Learned estimates of DFT results for possibly hypothetical materials

Within ML-r2SCAN+rVV10, the tetragonal P1 Si1 Zr1 (001) surface [P4/nmm] is found to have a surface energy per unit area of 1.13 J m⁻².
Within ML-r2SCAN+rVV10 with HSE06 band edges, P-3m1 MgBe2N2(0001) on R-3m Ba3P2O8(0001) is found to have a valence band discontinuity ΔEv (positive if higher in MgBe2N2) of 2.41 eV.
Within ML-r2SCAN+rVV10 with HSE06 band edges, a CaO2H2(0001)/MgF2(101) stack is found to have a valence band discontinuity ΔEv (positive if higher in CaO2H2) of 3.77 eV.
Within ML-r2SCAN+rVV10, PtSn(10-10) with a TaNi2(112) overlayer (remark: this method failed a lab check) is found to have a separation work of 3.17 J m⁻².
the monoclinic C1 Cl3 Na1 O1 (010) surface [P2_1] was studied in ML-r2SCAN+rVV10, where its surface energy per unit area equals 0.15 J m⁻².
I4/mcm Cr5B3(112) on F-43m GaN(110) was studied in ML-r2SCAN+rVV10 (remark: this method failed a lab check), where its separation work equals 3.31 J m⁻².
Within ML-DFT-r2SCAN, melt-quenched amorphous 59.2SiO2–24.6La2O3–16.2Ta2O5 (mol%) (remark: a learned potential made the glass) is found to have an estimated Eg including tail states of 4.20 eV.
Within ML-r2SCAN+rVV10, a single Ca ↔ La site swap in orthorhombic Ag1 Ca1 La1 Se2 Te1 [Cmcm] (charge: 0) is found to have a formation energy of a pair of neighbouring anti-site defects of 0.62 eV.
rhombohedral ordered Cs0.5K0.5Ti5S8 [R-3m] was studied in ML-DFT-r2SCAN, where its Drude plasma energy ħΩ_p equals 1.73 eV.
Within ML-r2SCAN+rVV10, rhombohedral In1 Pt1 Sr2 [R3m] is found to have a shear elastic modulus of 7.3 GPa.
Within ML-DFT-r2SCAN, monoclinic Hf2 La9 N3 Si3 [P2_1/c] (remark: without LO-TO splitting) is found to have a highest phonon wavenumber at q = 0 (without LO–TO splitting) of 473 cm-1.
Within ML-r2SCAN with HSE06 band edges, a native O interstitial in hexagonal Mg2 O3 Ti1 [P6_3/mmc] (growth conditions giving the lowest defect formation energy) (remark: further charges may be stable) is found to have a defect formation enthalpy with the Fermi energy at midgap of 3.32 eV.
Pm-3m LaMg(110) on I4/mmm Ba3In2O6(001), fit 2 was studied in ML-r2SCAN+rVV10 (remark: this method failed a lab check), where its separation work equals 1.66 J m⁻².
Within ML-r2SCAN with HSE06 band edges, ZrMo2 on Si(001) (remark: this method failed a lab check) is found to have an n-type barrier height of 0.29 eV.
Within ML-DFT-r2SCAN, Rb2In3Ag3At2S6 [P1] is found to have a high-frequency dielectric constant ε∞ (r2SCAN) of 5.12.
Within ML-DFT-r2SCAN, a single copper impurity atom in body-centered cubic Nb is found to have a solution energy relative to the elemental solute of 0.46 eV.